Estimates from a network trained on simulations for real and hypothetical materials (not first-principles results).

| Crystal | Symmetry | Case | Method | Remark | Result |
|---|---|---|---|---|---|
| Ga(010)/rutile-type SnO2(110) stack | - | - | ML-r²SCAN+rVV10 | this method failed a lab check | interface separation energy 1.62 J m-2 |
| As(0001) (R-3m) on TiS2(0001) (P-3m1) | - | - | ML-r²SCAN+rVV10 | this method failed a lab check | work of separation per unit area 0.39 J m-2 |
| amorphous B44N43Au13 | - | - | ML-r2SCAN | a learned potential made the glass | formation energy E_f -1.00 eV/atom |
| Ca2Cu2Si | Immm | - | ML-r2SCAN | without LO-TO splitting | highest phonon wavenumber at q = 0 (without LO–TO splitting) 271 cm⁻¹ |
| O24Os3Rb8V5 | Pm-3m, cubic | - | ML-HSE06 | - | estimated band gap 1.70 eV |
| bilayer KC3H3O3 | - | - | ML-r²SCAN+rVV10 | this method failed a lab check | separation energy per unit area 0.223 J m-2 |
| BiPO4 | I41/amd | - | ML-r2SCAN | - | shear modulus of elasticity 45.7 GPa |
| Be(0001)/Ga2O3(100) (β-gallia type) stack | - | - | ML-r²SCAN+rVV10 | this method failed a lab check | interface separation energy 0.78 J m-2 |
| AsBrCa2 | R-3m, rhombohedral | - | ML-DD-r²SCANH with spin-orbit coupling | - | estimated band gap 2.64 eV |
| MgIn2S4 (magnesium indium sulfide) | Fd-3m, cubic | Al(Mg), at the chemical potential limit most favorable to the defect | ML-r²SCAN with HSE06 band edges | further charges may be stable | formation energy (E_F = E_g/2) -0.50 eV |
| amorphous As50Ge50 | - | - | ML-r²SCAN+rVV10 | a learned potential made the glass | modulus of elasticity 49.0 GPa |
| BaTaPd2 | P4/mmm | (001) surface | ML-r2SCAN | - | vacuum work function 1.90 eV |